Task: estimate the ML-r²SCAN result for CoAl on AlN(10-10).
Answer: γ_int 2.44 J m⁻²

Task: estimate the ML-HSE06+SOC result for the interface of In0.25Al0.625Ga0.125As with GaAsSb (Sb fraction 0.8125) on a (001) GaAs substrate (remark: this method failed a lab check).
Answer: VBO (first layer relative to the second layer) -1.24 eV

Q: What does ML-GGA-PBEsol give for Mn7Ni (No. 123)?
A: The electron-phonon resistivity at 300 K is 36.0 uOhm cm.

Task: estimate the ML-r2SCAN with hybrid band edges result for the interface between amorphous Ge0.8Mg0.2O1.8 and InGaAs2 (remark: a learned potential made the glass; this method failed a lab check).
Answer: electron injection barrier 1.63 eV

Task: estimate the ML-r²SCAN result for the Pd2Ga–AlN(000-1) interface.
Answer: γ_int 2.17 J m⁻²

Q: What does ML-r²SCAN give for the (105) surface of CaPm2TlN (P4/mmm)?
A: The Cl adsorption energy (r2SCAN) is -3.31 eV.

Task: estimate the ML-r2SCAN+rVV10 result for amorphous Ta53Nb23Zr15W9 oxide (remark: a learned potential made the glass).
Answer: density 6.24 g/cc

Task: estimate the ML-r2SCAN+rVV10 result for amorphous Sb28Ge29Se36S7 (remark: a learned potential made the glass).
Answer: formation energy -0.08 eV/atom

Task: estimate the ML-r²SCAN result for KV2CaO2 (No. 14).
Answer: rigidity modulus 24.7 GPa

Q: What does ML-r2SCAN with HSE06 band edges give for the Ni2Si–AlN(000-1) interface (remark: this method failed a lab check)?
A: The n-type Schottky barrier is 2.58 eV.

Q: What does ML-r2SCAN+rVV10 give for PtTe2Cl6 (P-1)?
A: The effective mass of a hole (m*h) is 2.75 m_e.

Task: estimate the ML-HSE result for glassy Si0.63Al0.29Ta0.08O1.9 (remark: a learned potential made the glass).
Answer: predicted band gap including tail states 5.37 eV

Q: What does ML-r²SCAN give for the (120) surface of V5B4 (Pnma)?
A: The electron work function is 4.49 eV.

Task: estimate the ML-r²SCAN result for the Be10FeBr3F20 (001) surface (No. 5).
Answer: surface energy σ 0.32 J m⁻²

Task: estimate the ML-r²SCAN result for ZnScGaTiO6 (P-1) (remark: without LO-TO splitting).
Answer: highest Γ-point phonon frequency 750 cm-1

Task: estimate the ML-r2SCAN with HSE06's shift result for amorphous Y39Ge6Se55 (remark: a learned potential made the glass; this method failed a lab check).
Answer: predicted Tauc gap 2.33 eV